Surrogate-model predictions

Q: What does ML-r2SCAN+rVV10 give for Fm-3m Al(111) on R-3c Al2O3(11-23) (remark: this method failed a lab check: work of separation)?
A: The work of separation is 1.47 J m⁻².

Task: estimate the ML-r2SCAN+rVV10 result for a W (110) (Im$\bar{3}$m)/Nb$_{2}$B$_{3}$ (010) (Cmcm) stack.
Answer: work of separation 4.83 J m⁻²

Task: estimate the ML-r2SCAN+rVV10 result for a BN (0001) (P6$_{3}$/mmc)/SiS$_{2}$ (100) (Ibam) stack.
Answer: work of separation 0.16 J m⁻²

Q: What does ML-r2SCAN+rVV10 give for a CoB (110) (Pnma)/PbTiO$_{3}$ (100) (P4mm) stack (remark: this method failed a lab check: work of separation)?
A: The work of separation is 1.9 J m⁻².

Q: What does ML-r2SCAN+rVV10 give for P63/mmc Ru(0001) on P-3m1 MgCl2(0001) (remark: this method failed a lab check: work of separation)?
A: The work of separation is 0.27 J m⁻².

Q: What does ML-r2SCAN+rVV10 give for the interface between Sr (111) and MoB$_{2}$ (01$\bar{1}$2) (remark: this method has passed no lab check, and failed one on pairs that react)?
A: The work of separation is 2.42 J m⁻².

Q: What does ML-r2SCAN+rVV10 give for a MnPt (101) (P4/mmm)/ScRh$_{3}$ (100) (Pm$\bar{3}$m) stack?
A: The work of separation is 4.21 J m⁻².

Task: estimate the ML-r2SCAN+rVV10 result for C2/m CoGe(001) on P4/nmm WO3(001) (remark: this method failed a lab check: work of separation).
Answer: work of separation 1.24 J m⁻²